crystal & symmetry & case & functional & specific surface energy [J m-2] \\
\hline
orthorhombic Mg2ScSbN4 & Pmn2_1 & (110) surface & ML-r2SCAN+rVV10 & 1.58 \\